compound, space group, method, result
P3 Sb1 Tm4, "Fm-3m, #225", "ML-r²SCAN, quasi-harmonic to first order", r2SCAN-calculated average linear thermal expansivity at T = 300 K 9.8 ppm/K
ZrIr3 on CdSe(000-1), -, ML-r²SCAN, interfacial energy γ 0.60 J/m2